A (0001) slab of Y2Au6Sb [P-3m1, No. 164] was studied in ML-DFT (r2SCAN), where its electron work function equals 4.50 eV.
Within ML-DFT-PBEsol, the (111) surface of Ti2Fe2Zn [Immm] is found to have an electron work function of 4.09 eV.
The (110) surface of MgCo2Si [P4/mmm] was studied in ML-DFT (r2SCAN), where its electron work function equals 4.36 eV.
Within ML-DFT (r2SCAN), a (20-21) slab of ScMnGe [P-62m, No. 189] is found to have an electron work function of 3.85 eV.